| Crystal | Method | n-type barrier height [eV] |
|---|---|---|
| Tl(0001)–Ta2O5(110) (B-type pentoxide structure) interface | ML-r2SCAN+rVV10 with HSE06 band edges | 1.62 |
| Os(0001)–LiYF4(101) (scheelite structure) interface | ML-r2SCAN+rVV10 with HSE06 band edges | 4.54 |